Rough figures, taken from calculations and perturbed at random

approximate HSE06 run on cubic Sc2O3 (Ia-3), Si on Sc's site next to a vacancy of O finished: (1+/1-) CTL below the CBM = 1.01 eV
approximate HSE06 run on 2H-MoS2, P-C pair (P_{S}–C_{S}) (remark: C_S–P_S(-2) has its parts in two layers) finished: (1-/2-) CTL below the CBM = 0.05 eV
approximate HSE06 run on beta-Ga2O3, C-Be pair (C_{O}–Be_{Ga}) finished: (1+/1-) CTL below the CBM = 1.15 eV
approximate HSE06 run on AlN, Ca on the Al site (Ca_{Al}) finished: (0/1-) CTL below the CBM = 4.63 eV
approximate HSE06 run on GaN, N-Ge pair (N_{i}–Ge_{Ga}) finished: (1+/0) CTL below the CBM = 1.31 eV
approximate HSE06 run on polar orthorhombic HfO2 (Pca21), Ti-Sr pair (Ti_{Hf}–Sr_{Hf}) finished: (3-/4-) CTL below the CBM = 1.22 eV
approximate HSE06 run on monoclinic ZrO2 (P21/c), Ga on Zr's site next to La on Zr's site (remark: the host may rearrange around Ga_Zr–La_Zr(0)) finished: (0/2-) CTL below the CBM = 3.2 eV
approximate HSE06 run on 4H-SiC (P63mc), Ga-Cl pair (Ga_{Si}–Cl_{C}) finished: (2+/1+) CTL below the CBM = 0.36 eV
approximate HSE06 run on bixbyite In2O3 (Ia-3), W-C pair (W_{In}–C_{O}) (remark: the host may rearrange around C_O–W_In(+8); C_O–W_In(+8) may not be converged; C_O–W_In(+7) has rearranged away from the named sites; the host may rearrange around C_O–W_In(+7); C_O–W_In(+7) may not be converged; a level of C_O–W_In may be missing) finished: (8+/7+) CTL below the CBM = 2.32 eV
approximate HSE06 run on InP, vacancy-C pair (V_{In}–C_{P}) (remark: C_P–v_In(+1) can rearrange into a lower defect; C_P–v_In(0) can rearrange into a lower defect; C_P–v_In can rearrange into a lower defect) finished: (1+/0) CTL below the CBM = 0.57 eV
approximate HSE06 run on Si2N2O (Cmc21), C on N's site next to a vacancy of N (remark: C_N–v_N(0) can rearrange into a lower defect; C_N–v_N can rearrange into a lower defect) finished: (0/1-) CTL below the CBM = 2.57 eV
approximate HSE06 run on InGaZnO4 (P2/m), vacancy-Ga pair (V_{In}–Ga_{Zn}), chemically ordered alloy (remark: Ga_Zn–v_In(+2) can rearrange into a lower defect; the host may rearrange around Ga_Zn–v_In(+2); a lower state of Ga_Zn–v_In(+2) may be missing; the host may rearrange around Ga_Zn–v_In(+1); Ga_Zn–v_In can rearrange into a lower defect) finished: (2+/1+) CTL below the CBM = 2.87 eV
approximate HSE06 run on Si, Sb-Au pair (Sb_{Si}–Au_{Si}) (remark: at or just beyond a band edge in HSE06) finished: (1-/2-) CTL below the CBM = -0.07 eV